Estimates for ideal, clean interfaces

{"compound": "K₂Te(110) [Fm3̄m] covered by NaLuS₂(101̄4) [R3̄m]", "method": "ML-predicted r2SCAN+rVV10", "ideal work of separation [J m-2]": 0.5}
{"compound": "Mg₄Nb₂O₉(0001) [P3̄c1] covered by Na(111) [Im3̄m]", "method": "ML-predicted r2SCAN+rVV10", "remark": "this method failed a lab check: work of separation", "ideal work of separation [J m-2]": 0.9}
{"compound": "ZnAl₂S₄(100) [Fd3̄m] covered by Fe₂B(001) [I4/mcm]", "method": "ML-predicted r2SCAN+rVV10", "remark": "this method failed a lab check: work of separation", "ideal work of separation [J m-2]": 2.21}
{"compound": "ZnIn₂Se₄(100) [I4̄] covered by SnF₄(001) [I4/mmm]", "method": "ML-predicted r2SCAN+rVV10", "ideal work of separation [J m-2]": 0.22}